Properties predicted by machine learning for known or invented materials (not simulated directly):

1. ordered ZnTe0.2S0.8 (space group No. 119), S on the Zn site: ML-r²SCAN with HSE06 band edges (remark: further charges may be stable) trap level Et − Ev (0/1+) 0.14 eV
2. HfO2(210) (polar orthorhombic hafnia structure)–TiAl(101) interface: ML-r²SCAN+rVV10 with HSE06 band edges n-type Schottky barrier 1.85 eV
3. Cmc21 Zn2PN3(100) on Fd-3m ZnGa2O4(111): ML-r²SCAN+rVV10 with HSE06 band edges band offset VBM(Zn2PN3) − VBM(ZnGa2O4) 1.37 eV
4. Bi (space group No. 12), dilute limit of Cu doping: ML-r²SCAN+rVV10 enthalpy of dissolution of the solute from its elemental form 1.14 eV
5. La8H10MnCl4O6 (space group P21/c): ML-r²SCAN+rVV10 effective mass of holes 12.5 mₑ
6. nickel fluoride NiF2 (space group No. 136), (1 0 1) surface: ML-r²SCAN+U E_surf 0.88 J/m^2
7. cubic Na2Se(111)/CaFe2O4-type SrY2O4(001) heterostructure: ML-r²SCAN+rVV10 with HSE06 band edges band offset VBM(Na2Se) − VBM(SrY2O4) 1.23 eV
8. amorphous Co0.7Ta0.3: ML-DFT (r2SCAN) (remark: a learned potential made the glass; the modulus is about 15% above a fully relaxed glass's) modulus of elasticity in tension 171 GPa